an ML model of the study of a defect (r2SCAN+rVV10, against HSE06's band edges) predicts that the point defect O_i in Ag1 Cu1 Ga1 In1 Te4 [I-4] (remark: further charges may be stable) has an E_form (mid-gap Fermi level, growth conditions favoring the defect) of 1.90 eV.
ML-r2SCAN+rVV10 gives glassy In-Ga-O (cation ratio In:Ga = 56:44) (remark: a learned potential made the glass) a Young's modulus E of 112 GPa.
ML-HSE06 gives Bi1 Ge1 O6 Pu1 [P-31c] a predicted VBM–CBM gap of 2.31 eV.
ML-HSE06 predicts that the Li2 Mn2 Ni1 O6 (110) surface [Cmce] (from the bulk band edges) has an IP of 6.56 eV.
an ML model of a dielectric-dependent hybrid + spin-orbit coupling predicts that β-Al0.25Ga1.75O3/β-In0.5Ga1.5O3 on β-Al0.5In0.5GaO3(010) (remark: this method failed a lab check) has a VBO (β-Al0.25Ga1.75O3 − β-In0.5Ga1.5O3) of 0.05 eV.
ML-HSE06 predicts that the (102) surface of SbInS3 [Pnma] (from the bulk band edges) has an IP of 6.40 eV.
ML-r²SCAN gives Ge3 N5 Sc9 [P-62m] a bulk elastic modulus of 137 GPa.
ML-r²SCAN predicts that the Ga1 O4 Ta1 (105) surface [I41/amd] has a surface formation energy of 1.09 J/m^2.
ML-r2SCAN+rVV10 predicts that Ge3 Sr4 [R-3m] has a ΔE_f of -0.64 eV per atom.
ML-r2SCAN with HSE06 band edges gives the point defect V_Mg in Cr3 Mg1 O8 [C2/c] (in the growth that favours it most) (remark: further charges may be stable) a formation energy for E_F in the middle of the band gap of 2.45 eV.
ML-r²SCAN predicts that P2 S3 Sc2 Zr10 [Immm] has an electron-phonon resistivity at 300 K of 105 micro-ohm cm.
ML-r²SCAN predicts that BaCuZn2 [R-3m] has an electron-phonon resistivity at 300 K of 25.6 micro-ohm cm.
ML-HSE06 + spin-orbit coupling gives the interface of Ga0.6875In0.3125As with InP0.375As0.625 grown on GaAs(001) (remark: this method failed a lab check) a CBO (InAs0.625P0.375 − In0.3125Ga0.6875As) of -0.13 eV.
ML-r²SCAN predicts that an isolated Zn solute atom in bismuth [P63/mmc] has a heat of solution with respect to the pure elemental solute of 0.74 eV.
ML-r²SCAN predicts that the Ge–V exchange defect in Ge1 N1 V3 [Cmcm] (charge: 0) has a swap energy ΔE_swap for two nearby atoms of 3.90 eV.
ML-r2SCAN+rVV10 with HSE06 band edges predicts that I41/a SrMoO4(001) on F-43m InP(110) has a VBO (SrMoO4 − InP) of -3.33 eV.
ML-r²SCAN gives Na3Sn2US6 [C2/m] (remark: without LO-TO splitting) an ω_max(Γ) of 297 cm⁻¹.
ML-G0W0 with spin-orbit coupling predicts that K1 Li2 O8 Rb1 Zn6 [Pm] has a predicted VBM–CBM gap of 3.78 eV.
ML-r2SCAN+rVV10 gives FeTaS4 [P2/m] a ΔE_f of -0.79 eV per atom.
ML-HSE06 + spin-orbit coupling predicts that the interface of Ge0.53125Si0.46875 with Ge0.625Si0.375 grown on Si0.5Ge0.5(001) (remark: this method failed a lab check) has a CBO (Si0.375Ge0.625 − Si0.46875Ge0.53125) of 0.07 eV.
ML-r2SCAN+rVV10 gives Ba8 Cu1 La4 Pd5 [R3] a bulk elastic modulus of 19.5 GPa.
ML-r²SCAN gives AlSeS [P21/c] an ε_elec from r2SCAN of 5.60.
ML-r2SCAN+D3 predicts that glassy Ge–Te–Se (41 at.% Ge, 32 at.% Te and 27 at.% Se) (remark: a learned potential made the glass) has a predicted band gap excluding tail states of 1.13 eV.
ML-r²SCAN predicts that Ca3Ni8Ag [R3m] has a bulk elastic modulus of 111 GPa.